According to ML-r2SCAN+rVV10, monoclinic Rb2Ge3Cl8 [C2/m] has a me* of 0.8 m0.
According to ML-r2SCAN, orthorhombic Pb2Zn2Nd2Cu6O13 [Fmm2] has a me* of 1.5 m0.
According to ML-r2SCAN, without spin-orbit coupling, over all directions, tetragonal TaGeBiPdO8 [I4/mmm] has a me* of 0.6 m0.
At the ML-r2SCAN+U level, hexagonal Zn2Ge3O8 [P6_3mc] shows a me* of 0.3 m0.
At the ML-r2SCAN+U level, GdFe(PO4)2 [Pmn21] shows a me* of 28 m0.
According to ML-r2SCAN, tetragonal silver beryllium titanium sulfide (Ag2BeTiS4) [I-4] has a me* of 1.3 m0.
According to ML-r2SCAN, BaMnInTeO6 [C2/c] has a me* of 1.2 m0.
According to ML-r2SCAN+rVV10, orthorhombic potassium gold neptunium oxide (KAuNpO3) [Cmcm] has a me* of 2.7 m0.